A fitted model's guesses for known or invented materials (not calculations)

When Cu2GeO4 [P42/mcm] is calculated with ML-HSE06, the static εr is 7.7.
When Sr2InNbO6 [P21/c] is calculated with ML-r2SCAN+U and HSE06, the static εr is 24.6.
When HoBO3 [R-3c] is calculated with ML-r2SCAN0, the static εr is 10.7.
When Ag2CdGeSeS3 [Cm] is calculated with ML-r2SCAN, the static εr is 10.2.
We ran ML-r2SCAN on scandium pyrogermanate [C2/m] and found that its static εr is 12.0.
When ZnGa2As2O7 [R32] is calculated with ML-r2SCAN, the static εr is 7.6.
When NaSbO3 [R-3] is calculated with ML-r2SCAN, the static εr is 7.3.
When Ba5V4O15 [P-3m1] is calculated with ML-r2SCANh, the static εr is 22.1.
When Ag2ZnGeS4 [Pmn21] is calculated with ML-r2SCAN and r2SCAN+rVV10, the static εr is 8.9.
We ran ML-r2SCANh on AsON [P21/c] and found that its static εr is 6.37.
We ran ML-r2SCAN0 on Lu4Be3S9 [P21/c] and found that its static εr is 13.0.
We ran ML-r2SCAN on Ca3MgBeZn12Se17 [P-1] and found that its static εr is 11.4.
We ran ML-r2SCAN on KLiMgO2 [C2/m] and found that its static εr is 8.2.
When NaCeNiF6 [P-31c] is calculated with ML-r2SCAN+U and HSE06, the static εr is 7.4.
We ran ML-r2SCAN on BaGa4Al7Nb3O24 [Cm] and found that its static εr is 16.0.
We ran ML-r2SCAN+U, with HSE06's ε∞ on ordered Sr0.5Ca0.5V2O6 [P2/m] and found that its static εr is 9.5.
When Sc2GeTe4 [R-3m] is calculated with ML-r2SCAN and r2SCAN+rVV10, the static εr is 50.5.
We ran ML-r2SCAN on BaMgV2O7 [P-1] and found that its static εr is 10.7.
We ran ML-r2SCAN on La5Y11O24 [I-43m] and found that its static εr is 15.8.
We ran ML-HSE06 on Al2Ta6O11 [P-3m1] and found that its static εr is 11.4.
We ran ML-r2SCAN on CsN2RhH6Se2 [C2/c] and found that its static εr is 7.8.
We ran ML-r2SCAN and r2SCAN+rVV10 on CaHg2Cl6 [P-1] and found that its static εr is 9.2.
When MgZn4Hg2Se7 [Cc] is calculated with ML-r2SCAN, the static εr is 12.1.
We ran ML-r2SCAN and HSE06 on CaCd3O4 [Cmmm] and found that its static εr is 16.1.